A fitted model's guesses for real and hypothetical materials:

- CaLaCu10Si4Ni2 (P-3m1), Ni migration by the vacancy mechanism, path: the easiest: ML-r2SCAN on a learned potential's paths migration energy 1.6 eV
- V2IrS7 (P2_1/c): ML-r2SCAN+rVV10 predicted bandgap energy 0.0 eV